{"compound": "Ge2TeSe", "space_group": "Pm", "method": "ML-r2SCAN+rVV10", "G [GPa]": 24}
{"compound": "GaAs/Si heterojunction on a (001) Si₀.₂₅Ge₀.₇₅ substrate", "method": "ML-HSE06 + SOC", "remark": "this method failed a lab check", "CBO (Si − GaAs) [eV]": -0.7}
{"compound": "3C-SiC (001) covered by Na", "method": "ML-r2SCAN with HSE06 band edges", "remark": "this method failed a lab check", "ΦBn [eV]": 0.7}
{"compound": "tetragonal tin oxide SnO₂", "space_group": "P4₂/mnm", "system": "Sn-site Al", "method": "ML-DFT (r2SCAN)", "remark": "further charges may be stable", "ε(−/0) − Ev [eV]": 0.9}
{"compound": "tetragonal Ti₆Ni₁₇Ge₄Si₃", "space_group": "I4mm", "system": "neutral Ni vacancy, Ni-rich limit", "method": "ML-DFT-PBEsol", "formation energy [eV]": 0.3}
{"compound": "tetragonal silver indium sulfide AgInS₂", "space_group": "I4̄2d", "system": "In-site Dy, optimal growth conditions for forming the defect", "method": "ML-r2SCAN with HSE06 band edges", "remark": "further charges may be stable", "energy of defect formation with the Fermi level at the gap centre [eV]": 0.9}
{"compound": "trigonal intermetallic Hf₃Cr₄Co₉Ir₄", "space_group": "P3m1", "method": "ML-DFT (r2SCAN)", "E_f [eV per atom]": -0.2}
{"compound": "LaScCCl2", "space_group": "P21/m", "system": "(001) surface", "method": "ML-DFT (r2SCAN)", "ionization energy [eV]": 5.6}
{"compound": "cubic magnesium indium copper oxide MgIn₆Cu₄O₁₁", "space_group": "P23", "method": "ML-r2SCAN, quasi-harmonic to first order", "average linear CTE at 300 K (r2SCAN) [10⁻⁶/K]": 6}
{"compound": "monoclinic copper manganese oxide Cu₂Mn₃O₈", "space_group": "C2/m", "method": "ML-r2SCAN, quasi-harmonic to first order", "average linear CTE at 300 K (r2SCAN) [10⁻⁶/K]": 7}
{"compound": "full-Heusler Co₂FeGa (111)/rutile-type RuO₂ (110), lattice match 3", "method": "ML-r2SCAN+rVV10", "remark": "this method failed a lab check", "interface separation energy [J m⁻²]": 3.2}
{"compound": "tetragonal titanium technetium oxide Ti₅TcO₁₂", "space_group": "P4̄2₁m", "method": "ML-hybrid DFT (HSE06)", "estimated E_gap [eV]": 2.3}